Estimates for ideal, clean interfaces

* cubic LaSn3(111)/rhombohedral B6P(01-12) interface: ML-predicted r2SCAN+rVV10 (remark: this method failed a lab check: work of separation) work of separation per unit area 2.01 J m-2
* P-3m1 La2O2Se(01-11) on P-3m1 SrZn2As2(10-11): ML-predicted r2SCAN+rVV10 work of separation per unit area 1.13 J m-2
* body-centered cubic Na(100)/tetragonal Ta4N5(001) interface: ML-predicted r2SCAN+rVV10 work of separation per unit area 0.91 J m-2
* Im-3m Mo(100) on Fd-3m YRh2(111): ML-predicted r2SCAN+rVV10 work of separation per unit area 3.8 J m-2
* hexagonal Ti(0001)/TiO2(100) [P4_2/mnm] interface: ML-predicted r2SCAN+rVV10 (remark: this method failed a lab check: work of separation) work of separation per unit area 3.63 J m-2
* monoclinic HfTe3(001)/tetragonal WSi2(001) interface: ML-predicted r2SCAN+rVV10 work of separation per unit area 0.91 J m-2
* hexagonal Zr(0001)/monoclinic XeF4(10-2) interface: ML-predicted r2SCAN+rVV10 (remark: this method failed a lab check: work of separation) work of separation per unit area 9.62 J m-2
* L12 ScRh3(111)/SnSe(100) [Pnma] interface: ML-predicted r2SCAN+rVV10 (remark: this method failed a lab check: work of separation) work of separation per unit area 1.88 J m-2
* Pd(001) on N-ended Ta2N(11−21) (ε-Fe2N structure): ML-predicted r2SCAN+rVV10 (remark: this method has passed no lab check, and failed one on pairs that react) interface separation energy 3.05 J m-2
* I4/mmm NbPd3(001) on I4/mcm Cr5B3(101): ML-predicted r2SCAN+rVV10 work of separation per unit area 5.42 J m-2
* orthorhombic SrSn(010)/hexagonal BeO(10-10) interface: ML-predicted r2SCAN+rVV10 (remark: this method failed a lab check: work of separation) work of separation per unit area 0.63 J m-2
* Pnma NiSi(001) on I4/mcm Ta2Ni(110): ML-predicted r2SCAN+rVV10 work of separation per unit area 4.95 J m-2
* cubic CoGa(110)/L12 ScRh3(100) interface: ML-predicted r2SCAN+rVV10 work of separation per unit area 4.12 J m-2
* cubic FeRh(100)/tetragonal Ta2Ni(110) interface: ML-predicted r2SCAN+rVV10 work of separation per unit area 4.76 J m-2
* rhombohedral ZnGeO3(0001)/cubic CuI(111)B interface: ML-predicted r2SCAN+rVV10 work of separation per unit area 0.44 J m-2
* C2/m TaSb2(001) on I4/mcm Ba3SiO5(110): ML-predicted r2SCAN+rVV10 (remark: this method failed a lab check: work of separation) work of separation per unit area 1.89 J m-2
* cubic Cs2SnCl6(100)/cubic LiCl(100) interface: ML-predicted r2SCAN+rVV10 work of separation per unit area 0.19 J m-2
* Im-3m Ta(110) on P63/mmc Sc2O2S(0001): ML-predicted r2SCAN+rVV10 (remark: this method failed a lab check: work of separation) work of separation per unit area 1.83 J m-2
* A15 W(110)/orthorhombic Al2TiO5(010) interface: ML-predicted r2SCAN+rVV10 (remark: this method failed a lab check: work of separation) work of separation per unit area 1.95 J m-2
* body-centered cubic Mo(110)/cubic GaAs(110) interface: ML-predicted r2SCAN+rVV10 (remark: this method failed a lab check: work of separation) work of separation per unit area 2.67 J m-2
* cubic KCl(110)/rhombohedral KYS2(10-14) interface: ML-predicted r2SCAN+rVV10 work of separation per unit area 0.36 J m-2
* delafossite PtCoO2(0001)/tetragonal TmOI(001) interface: ML-predicted r2SCAN+rVV10 (remark: this method failed a lab check: work of separation) work of separation per unit area 1.37 J m-2
* hexagonal Nb5N6(0001)/B35 CoSn(0001) interface: ML-predicted r2SCAN+rVV10 work of separation per unit area 2.99 J m-2
* tetragonal Y2BiO2(001)/hexagonal Ta2AlC(0001) interface: ML-predicted r2SCAN+rVV10 work of separation per unit area 3.06 J m-2
* Pm-3m LaZn(110) on P2/c YTaO4(001): ML-predicted r2SCAN+rVV10 (remark: this method failed a lab check: work of separation) work of separation per unit area 1.42 J m-2
* face-centered cubic Rh(100)/orthorhombic KCuO2(010) interface: ML-predicted r2SCAN+rVV10 (remark: this method failed a lab check: work of separation) work of separation per unit area 0.43 J m-2
* body-centered cubic W(100)/rhombohedral RbLuS2(10-11) interface: ML-predicted r2SCAN+rVV10 (remark: this method failed a lab check: work of separation) work of separation per unit area 1.17 J m-2
* rhombohedral NiS(11-20)/CaCu5-type ThIr5(10-10) interface: ML-predicted r2SCAN+rVV10 work of separation per unit area 3.05 J m-2
* cubic Cu3Au(111)/B2 NdCd(110) interface: ML-predicted r2SCAN+rVV10 work of separation per unit area 2.44 J m-2
* orthorhombic Cu3Sn(100)/anosovite-type Ta3N5(001) interface: ML-predicted r2SCAN+rVV10 (remark: this method failed a lab check: work of separation) work of separation per unit area 1.3 J m-2
* α-silicon nitride-structured Si3N4(0001) covered by Pd(111): ML-predicted r2SCAN+rVV10 (remark: this method failed its lab check) interface separation energy 1.99 J m-2
* P42/mnm ZnF2(100) on Pm-3m Ca3PN(100): ML-predicted r2SCAN+rVV10 work of separation per unit area 2.05 J m-2